Estimated by a model fitted to DFT

[ML-HSE06] α-Al2O3 (space group R-3c), Be at an Al site next to the Al vacancy (remark: shallow levels aren't counted): E(-1/-2) − E_VBM = 1.85 eV
[estimated HSE06] HfSiO4, Ta atom at an interstitial site in the +3 charge state, zircon-type: long-range migration barrier = 0.66 eV
[ML-estimated HSE06] rock-salt MgO, interstitial Cr atom as a nearest neighbour of Mn occupying one Mg site: binding energy when E_F lies at the valence band's top = -2.2 eV
[ML-estimated HSE06] bixbyite In2O3, S_O-Sb_In complex: fixed-charge binding energy for S_O(0) + Sb_In(+2) → S_O–Sb_In(+2) = 0.03 eV
[ML-estimated HSE06] orthorhombic Si2N2O, Hf on Si's site next to W on Si's site: defect-pair binding energy for Hf_Si(0) + W_Si(-1) → Hf_Si–W_Si(-1) = 0.57 eV
[surrogate HSE06] zinc-blende ZnS, K on Zn's site next to interstitial Be: pair binding energy at total charge -1 = 0.3 eV
[ML-HSE06] α-quartz SiO2 (space group P3221), Si substituting for O and Mg occupying one Si site side by side (remark: shallow levels aren't counted): E_C − ε(+3/+2) = 6.39 eV
[surrogate HSE06] HfZrO4 (space group Pc), complex of Ti at a site normally held by Zr and the S-on-O substitution at nearest-neighbour separation, an ordered alloy (remark: shallow levels aren't counted): transition level above valence band (-1/-2) = 5.05 eV
[ML-HSE06] bulk hexagonal BN, Lu_B-Re_B complex: pair binding energy at total charge -1 = 1.05 eV
[surrogate HSE06] β-Ga2O3, complex of La replacing a Ga atom and Zn at a Ga site (remark: shallow levels aren't counted): (+1/0) level measured from the valence band maximum = 0.69 eV
[ML-predicted HSE06] zinc-blende SiGe (space group F-43m), complex of interstitial iron and interstitial oxygen, an ordered alloy (remark: shallow levels aren't counted): +1/0 thermodynamic level (from VBM) = 0.52 eV
[surrogate HSE06] SnO, +2 state of mobile interstitial Mn, tetragonal: rate-limiting migration barrier = 0.54 eV